Estimates, from a fitted model

Columns: ML-estimated band-gap energy [eV]; ML-estimated high-frequency dielectric constant
MgPbN2: 1.32 7.1
SnZr0.36Ti0.64Se3: 0.70 13.5
Cd0.99Cu0.01S: 2.41 5.2
Sm(AlSe2)3: 2.34 6.2
Ga0.1Cu2Sb0.9Se3: 0.77 12.3
RbNdS4: 2.42 5.3
Sb0.4Bi3.6Au2O9: 2.17 6.1
NdH4C6Cl2S7: 2.78 4.08
SiH2C2O4: 6.23 2.29
Gd2WSe3O12: 3.97 4.22
InSb0.5P0.5: 0.58 12.3
Sn0.26Te0.28Pb0.74Se0.72: 0.08 29.6
Nd4InCuTe12: 0.50 12.0
Cs3Sb1.92Bi0.08Br9: 2.49 4.41
La0.1In0.9As: 0.53 13.0
MgGaGeN3: 3.73 4.58
MgSeS3: 2.36 5.5
Y2Ta2O7I2: 2.81 4.82
Ag3CrIO4 [P4/nmm]: 1.65 5.5
Nd3Cr2P9O27: 3.58 2.82
LiTmSiO4: 7.23 3.01
RbTm2Ag5Se2S4: 1.76 6.4
CoAl2Se4: 2.06 6.1
KBaF3: 10.03 2.02